BaNa$_6$Si$_3$B$_6$O$_{24}$F$_2$ (space group P3m1) / ML-r2SCAN / maximum longitudinal piezoelectric voltage coefficient: 85 mV m/N
NaAlP$_2$Se$_6$ (space group R3) / ML-r2SCAN+rVV10 and r2SCAN / maximum longitudinal piezoelectric voltage coefficient: 35 mV m/N
Ba$_2$NbN$_3$ (space group Cmc2$_1$) / ML-r2SCAN / maximum longitudinal piezoelectric voltage coefficient: 125 mV m/N
Sr$_5$OS$_4$ (space group I4) / ML-r2SCAN+rVV10 and r2SCAN / maximum longitudinal piezoelectric voltage coefficient: 40 mV m/N
GeSe$_3$ (space group P1) / ML-r2SCAN+rVV10 and r2SCAN / maximum longitudinal piezoelectric voltage coefficient: 183 mV m/N
Na$_6$CuHgGe$_2$SbS$_{11}$ (space group P$\bar{4}$m2) / ML-r2SCAN / maximum longitudinal piezoelectric voltage coefficient: 122 mV m/N
ZnPoTeAsAt (space group Cm) / ML-r2SCAN / maximum longitudinal piezoelectric voltage coefficient: 86 mV m/N
CaTeO$_3$ (calcium tellurite) (space group P2$_1$) / ML-r2SCAN / maximum longitudinal piezoelectric voltage coefficient: 52 mV m/N
HgLi2SnTe4 (space group No. 82) / ML-r2SCAN+rVV10 and r2SCAN / maximum longitudinal piezoelectric voltage coefficient: 34 mV m/N
Rb$_4$Zr$_2$Ag$_4$Te$_7$Se (space group C222) / ML-r2SCAN+rVV10 and r2SCAN / maximum longitudinal piezoelectric voltage coefficient: 21 mV m/N
Ca$_2$CB$_2$O$_7$ (space group P$\bar{4}$2$_1$m) / ML-r2SCAN / maximum longitudinal piezoelectric voltage coefficient: 25 mV m/N
CdAlSbS (space group R3m) / ML-r2SCAN+rVV10 and r2SCAN / maximum longitudinal piezoelectric voltage coefficient: 31 mV m/N
Ho$_3$GaS$_6$ (space group Cmc2$_1$) / ML-r2SCAN+rVV10 and r2SCAN / maximum longitudinal piezoelectric voltage coefficient: 12 mV m/N
CdAl$_2$TeSe$_3$ (space group P1) / ML-r2SCAN+rVV10 and r2SCAN / maximum longitudinal piezoelectric voltage coefficient: 53 mV m/N
Sr$_2$MgAsP (space group Cmc2$_1$) / ML-r2SCAN+rVV10 and r2SCAN / maximum longitudinal piezoelectric voltage coefficient: 69 mV m/N
Zr$_9$V$_5$S$_{20}$O$_{10}$ (space group Pc) / ML-r2SCAN+U and HSE06 / maximum longitudinal piezoelectric voltage coefficient: 40 mV m/N
Zn$_3$InAlSe$_6$ (space group R3) / ML-r2SCAN / maximum longitudinal piezoelectric voltage coefficient: 35 mV m/N
BaCs$_2$TiSe$_3$S (space group P1) / ML-r2SCAN+rVV10 and r2SCAN / maximum longitudinal piezoelectric voltage coefficient: 118 mV m/N
CaAl$_4$O$_7$ (calcium dialuminate) (space group Pmn2$_1$) / ML-r2SCAN / maximum longitudinal piezoelectric voltage coefficient: 240 mV m/N
RaIn4S7 (space group Pc) / ML-r2SCAN / maximum longitudinal piezoelectric voltage coefficient: 129 mV m/N
P2S8SmTl3 (space group No. 4) / ML-r2SCAN+rVV10 and r2SCAN / maximum longitudinal piezoelectric voltage coefficient: 65 mV m/N
Li$_2$ZnTiO$_4$ (space group Pmn2$_1$) / ML-r2SCAN / maximum longitudinal piezoelectric voltage coefficient: 162 mV m/N
CaAlSiH (space group P3m1) / ML-r2SCAN / maximum longitudinal piezoelectric voltage coefficient: 80 mV m/N